{"formula": "Ba3Sr2La4Dy2Se14", "sg": "P-1", "case": "neutral Se vacancy, Se-rich", "xc": "ML-r2SCAN+rVV10", "formation enthalpy [eV]": 4.58}
{"formula": "LiMoO4Ti", "sg": "P-1, #2", "case": "neutral O vacancy, oxygen-rich environment", "xc": "ML-r2SCAN+U", "formation enthalpy [eV]": 5.48}
{"formula": "AuPt2Se4", "sg": "P2/m, #10", "case": "neutral Se vacancy, selenium-rich environment", "xc": "ML-r2SCAN+rVV10", "formation enthalpy [eV]": 2.07}
{"formula": "Ni3Ti2O7", "sg": "Cmc21", "case": "neutral O vacancy, O-rich", "xc": "ML-r²SCAN", "formation enthalpy [eV]": 4.53}